# Neural-network predictions for possibly hypothetical materials

Ge₂₁Sb₁₁Te₆₈ glass (at.%)
functional: ML-r2SCAN+rVV10
remark: a learned potential made the glass
formation energy E_f: 0.05 eV/atom

Mg₃₃Se₆₇ glass (at.%)
functional: ML-r2SCAN+rVV10
remark: a learned potential made the glass
formation energy E_f: -0.78 eV/atom

Ge₁₇Sb₄Te₇₉ glass (at.%)
functional: ML-r2SCAN+rVV10
remark: a learned potential made the glass
formation energy E_f: 0.08 eV/atom

Sn₁₀Ge₄₂Te₁₆S₃₂ glass (at.%)
functional: ML-r2SCAN+rVV10
remark: a learned potential made the glass
formation energy E_f: -0.12 eV/atom

amorphous Ga57Mg25In18 oxide
functional: ML-r2SCAN+rVV10
remark: a learned potential made the glass
formation energy E_f: -2.16 eV/atom

amorphous In48Ga30Mg16Sn6 oxide
functional: ML-r2SCAN+rVV10
remark: a learned potential made the glass
formation energy E_f: -1.99 eV/atom

amorphous Hf77Fe23 oxynitride with 7% N
functional: ML-r2SCAN+rVV10
remark: a learned potential made the glass
formation energy E_f: -3.28 eV/atom

amorphous Hf52Si41Co7 oxide
functional: ML-r2SCAN+rVV10
remark: a learned potential made the glass
formation energy E_f: -3.29 eV/atom